Surrogate-model predictions

Crystal & Method & Remark & Work of separation [J/m²] \\
\hline
face-centered cubic Au(110) on a monoclinic Nb6C5(021) substrate & estimated r2SCAN+rVV10 & - & 2.73 \\
face-centered cubic Rh(111) on a foordite SnNb2O6(100) substrate & estimated r2SCAN+rVV10 & this method failed a lab check: work of separation & 1.37 \\
orthorhombic HfGeTe4(010) on a cubic SrF2(110) substrate & estimated r2SCAN+rVV10 & - & 0.21 \\
Fe2P-type Pd2Si(11-21) on a rhombohedral ZnPtF6(01-12) substrate & estimated r2SCAN+rVV10 & this method failed a lab check: work of separation & 1.06 \\
P4/mmm CoPt(101) on I41/amd YSi2(101) & estimated r2SCAN+rVV10 & - & 3.42 \\
3C-Ag(110) on a TaN(10-10) (P-6m2) substrate & estimated r2SCAN+rVV10 & - & 1.53 \\
CuAu(101) on NiGe(011) (MnP structure) & estimated r2SCAN+rVV10 & this method has passed no lab check, and failed one on pairs that react & 2.05 \\
TiSi2(010) (C49 type)–K(110) interface & estimated r2SCAN+rVV10 & this method has passed no lab check, and failed one on pairs that react & 0.97 \\
orthorhombic Cu3Sn(021) on a rhombohedral KPrO2(0001) substrate & estimated r2SCAN+rVV10 & this method failed a lab check: work of separation & 0.5 \\
L12 Ni3Si(111) on a hexagonal BeO(11-20) substrate & estimated r2SCAN+rVV10 & this method failed a lab check: work of separation & 1 \\
cubic BaNbO3(100) on a CrB-type NiB(010) substrate & estimated r2SCAN+rVV10 & - & 2.56 \\
Pm-3m TiRu(111) on P42/mnm IrO2(100) & estimated r2SCAN+rVV10 & - & 4.95 \\
cubic LuRh2(100) on a hexagonal HfB2(11-20) substrate & estimated r2SCAN+rVV10 & - & 4.75 \\
bcc Cr(100) on a tetragonal Hf5Te4(110) substrate & estimated r2SCAN+rVV10 & - & 1.7 \\
GeO2(100) (rutile type)–Zn(0001) interface & estimated r2SCAN+rVV10 & this method failed a lab check: a work of adhesion's change between two substrates & 0.41 \\
CsCl-type PrMg(100) on a cubic HfN(100) substrate & estimated r2SCAN+rVV10 & - & 1.73 \\